Estimates for ideal, clean interfaces

We ran ML-r2SCAN+rVV10 on rhombohedral SrZrN2(10-14)/orthorhombic Al2TiO5(010) and found that its work of separation is 1.13 J/m2.